Machine-learning estimates, not calculations

| Compound | Symmetry | System | Theory | Remark | Result |
|---|---|---|---|---|---|
| zinc-blende ZnS | - | Mg_Zn substitutional defect and the O interstitial on neighbouring sites | estimated HSE06 | shallow levels aren't counted | transition level above valence band (+1/0) 0.15 eV |
| ceria (CeO2) | Fm-3m | Lu-on-Ce substitution adjacent to Sb substituting for Ce | ML-estimated HSE06 | shallow levels aren't counted | transition level above valence band (+1/0) 0.72 eV |
| zinc-blende GaP | - | interstitial F next to interstitial Ni | estimated HSE06 | shallow levels aren't counted | transition level above valence band (+1/0) 0.34 eV |
| C | Fd-3m | Sb interstitial in the +1 charge state, diamond-cubic | surrogate r2SCAN | - | long-range migration barrier 5.92 eV |
| theta-Al2O3 | - | Ca replacing an Al atom next to a missing Al atom | surrogate HSE06 | - | binding energy of the neutral pair 1.5 eV |
| wurtzite GaN | - | Nb on the Ga site paired with a Ga vacancy with charge -2 | ML-HSE06 | - | hopping barrier for long-range diffusion 2.56 eV |
| HfZrO4 | Pc | Si on Hf's site next to Ta on Zr's site, an ordered alloy | ML-predicted HSE06 | - | reaction energy gain for Si_Hf(-2) + Ta_Zr(-3) → Si_Hf–Ta_Zr(-5) -0.57 eV |
| disilicon dinitride oxide | Cmc2<sub>1</sub> | O-on-Si antisite defect complexed with a vanadium interstitial | ML-predicted HSE06 | - | E<sub>b</sub> for O<sub>Si</sub><sup>2-</sup> + vanadium<sub>i</sub><sup>-</sup> → (O<sub>Si</sub>–vanadium<sub>i</sub>)<sup>3-</sup> (energy cost of separating the pair) 4.53 eV |
| monoclinic ZrO2 | - | Mo in place of one Zr atom next to an extra, interstitial Be atom | ML-estimated HSE06 | shallow levels aren't counted | transition level above valence band (+4/+3) 2.4 eV |
| Sc2O3 | Ia-3 | +5 state of interstitial Nb, bixbyite | ML-HSE06 | - | migration barrier 2.44 eV |
| MgO | Fm-3m | nearest-neighbour pair of F at an interstitial site and Y on the Mg sublattice | ML-HSE06 | shallow levels aren't counted | ε(+1/0) − E_V 0.63 eV |
| polar orthorhombic HfO2 | - | Se on interstitial sites carrying total charge +2 | ML-predicted r2SCAN | - | kinetic barrier to long-range diffusion 1.48 eV |
| zinc-blende InP | F-43m | first-neighbour pair formed by N on the P sublattice and Sc on the In sublattice | ML-HSE06 | - | binding energy (positive if they attract) (Fermi level at the valence band's top) 0.2 eV |
| 3C-SiC | - | S-on-C substitution paired with the Be_C substitutional defect at nearest-neighbour distance | ML-predicted HSE06 | shallow levels aren't counted | thermodynamic charge transition level (+2/+1) from the valence band 0.19 eV |
| wurtzite AlN | P63mc | Sc on Al's site next to Se on N's site | ML-predicted HSE06 | - | fixed-charge binding energy for Sc_Al(0) + Se_N(0) + e⁻ → Sc_Al–Se_N(-1) 0.47 eV |
| β-Ga2O3 | - | first-neighbour pair formed by interstitial Li and Mo occupying one Ga site | estimated HSE06 | - | binding energy for Mo_Ga(+2) + Li_i(+1) → Mo_Ga–Li_i(+3) -0.71 eV |
| CdTe | - | vacancy-mediated W_Cd (V_Cd partner), q = -1, zinc-blende | ML-predicted HSE06 | - | diffusion barrier 1.74 eV |
| La2O3 | - | mobile interstitial Te in the 0 charge state, hexagonal | ML-estimated r2SCAN | - | migration barrier 0.72 eV |
| crystalline InGaZnO4, with Ga and Zn ordered in rows | - | Sc on In's site next to a vacancy of O | estimated HSE06 | - | binding energy (positive if they attract) (Fermi level at the conduction band's bottom) -0.22 eV |
| cubic ZnSe | - | P_Se-V_Zn pair | estimated HSE06 | - | pair binding energy at total charge +2 1.87 eV |
| low quartz (SiO2) | - | interstitial Be next to interstitial Cu | ML-predicted HSE06 | - | binding energy (Fermi level at the conduction band's bottom) 0.76 eV |
| LiTaO3 | R3c | vacancy-mediated S_O (V_O partner) carrying total charge 0, rhombohedral | ML-HSE06 | - | energy barrier for diffusion (excluding formation) 3.45 eV |
| zinc-blende AlAs | - | N interstitial in charge state -3 | ML-predicted r2SCAN | - | long-range migration barrier 1.6 eV |
| bixbyite In2O3 | - | one Na atom in place of a host In atom and one Ti atom in place of a host In atom side by side | estimated HSE06 | shallow levels aren't counted | charge transition level (+1/0) below the conduction band minimum 2.12 eV |
| β-Si3N4 | - | Se substituting for N with B at a site normally held by Si as its nearest neighbour | ML-predicted HSE06 | - | binding energy (positive if they attract) (Fermi level at mid-gap) 1.69 eV |
| SiGe, ordered as zinc blende (the real alloy is random) | - | C replacing a Si atom paired with a K interstitial | ML-estimated HSE06 | - | complex binding energy for total charge +1 0.03 eV |
| Cu2O | Pn-3m | Al in place of one Cu atom paired with a S atom occupying an O site | estimated HSE06 | - | equilibrium binding energy at mid-gap -0.4 eV |
| anatase TiO2 | - | Sn_Ti-H_i complex | surrogate HSE06 | - | binding energy (positive if they attract) (Sn_Ti(0) + H_i(+1) → Sn_Ti–H_i(+1)) 0.01 eV |
| Ge | - | Te on a lattice site adjacent to vanadium on a lattice site | ML-predicted HSE06 | - | binding energy (positive if they attract) (Te_Ge(+2) + vanadium_Ge(-1) → Te_Ge–vanadium_Ge(+1)) 1.18 eV |
| 2H-WSe2 | P63/mmc | La in place of one W atom next to P replacing a Se atom | ML-estimated HSE06 | shallow levels aren't counted | transition level above valence band (+1/0) 0.07 eV |
| CaF2 | Fm-3m | lanthanum replacing a calcium atom paired with rhenium replacing a calcium atom | estimated HSE06 | - | binding energy evaluated at mid-gap -0.14 eV |
| ZnTe | F-43m | P-on-Te substitution and the Mn_Zn substitutional defect on neighbouring sites | estimated HSE06 | shallow levels aren't counted | 0/-1 ionization level above the VBM 0.54 eV |